# Machine-learning estimates

With ML-r²SCAN+rVV10 with HSE06 band edges, we obtain for PbS(100) [Fm-3m] with a Mo5Si3(110) [I4/mcm] overlayer (remark: this method failed a lab check) an electron barrier of -0.11 eV.